Estimates for ideal, clean interfaces

[ML-predicted r²SCAN+rVV10] rhombohedral Ba2PCl(10-14) covered by orthorhombic YSi(111) (remark: this method failed a lab check: work of separation): work of separation = 0.91 J/m²
[ML-predicted r²SCAN+rVV10] rhombohedral CaCO3(0001) covered by hexagonal Pm(0001) (remark: this method failed a lab check: work of separation): work of separation = 1.06 J/m²
[ML-predicted r²SCAN+rVV10] tetragonal Sr4P2O(101) covered by orthorhombic ZrSi(001) (remark: this method failed a lab check: work of separation): work of separation = 1.2 J/m²
[ML-predicted r²SCAN+rVV10] I4/mcm Ir3Si(001) on P63/mmc Ta2AlC(0001): work of separation = 7.01 J/m²
[ML-predicted r²SCAN+rVV10] hexagonal MoS2(0001) covered by tetragonal Na4OI2(001): work of separation = 0.24 J/m²
[ML-predicted r²SCAN+rVV10] tetragonal Nb3B2(100) covered by trigonal PtSe2(0001): work of separation = 2.02 J/m²
[ML-predicted r²SCAN+rVV10] hexagonal MoP(10-10) covered by cubic Nb3Al2C(100): work of separation = 3.26 J/m²
[ML-predicted r²SCAN+rVV10] orthorhombic Cu2HgSiS4(110) covered by hexagonal TaSi2(10-10) (remark: this method failed a lab check: work of separation): work of separation = 1.53 J/m²
[ML-predicted r²SCAN+rVV10] R-3m NaLuS2(10-14) on Fd-3m Si(110): work of separation = 0.81 J/m²
[ML-predicted r²SCAN+rVV10] Pmmm KAuO2(010) on I-42d CdSnP2(100): work of separation = 0.24 J/m²
[ML-predicted r²SCAN+rVV10] tetragonal K2PdCl4(111) covered by cubic Co2FeAl(100) (remark: this method failed a lab check: work of separation): work of separation = 1.42 J/m²
[ML-predicted r²SCAN+rVV10] Sb(0001) bonded to tetragonal zirconia-structured ZrO2(001) (remark: this method failed a lab check: a work of adhesion's change between two substrates): work of separation = 0.35 J/m²
[ML-predicted r²SCAN+rVV10] cubic Ge(111) covered by orthorhombic Al2TiO5(010): work of separation = 1.18 J/m²
[ML-predicted r²SCAN+rVV10] tetragonal Ti2N(111) covered by orthorhombic TaB(111): work of separation = 4.52 J/m²
[ML-predicted r²SCAN+rVV10] tetragonal Cu2HgGeS4(110) covered by tetragonal TlInSe2(100): work of separation = 0.32 J/m²
[ML-predicted r²SCAN+rVV10] orthorhombic FeAs2(001) covered by cubic Mo(110) (remark: this method failed a lab check: work of separation): work of separation = 3.74 J/m²
[ML-predicted r²SCAN+rVV10] Fm-3m AgBr(100) on P63/mmc BN(0001): work of separation = 0.36 J/m²
[ML-predicted r²SCAN+rVV10] cubic ScAl3(111) covered by cubic HfIr3(111): work of separation = 5.05 J/m²
[ML-predicted r²SCAN+rVV10] Pm-3m MgPd(111) on Fm-3m Cu(100): work of separation = 2.84 J/m²
[ML-predicted r²SCAN+rVV10] cubic BN(100) covered by tetragonal BaTe3(001): work of separation = 0.59 J/m²
[ML-predicted r²SCAN+rVV10] cubic LaAlO3(110) covered by cubic KHgF3(110): work of separation = 1.88 J/m²
[ML-predicted r²SCAN+rVV10] trigonal TiSe2(0001) covered by orthorhombic Ni2Si(001): work of separation = 1.13 J/m²
[ML-predicted r²SCAN+rVV10] monoclinic AlNbO4(001) covered by rhombohedral MoS2(0001): work of separation = 0.36 J/m²
[ML-predicted r²SCAN+rVV10] tetragonal Ni3P(100) covered by cubic LaMg3(110): work of separation = 3.05 J/m²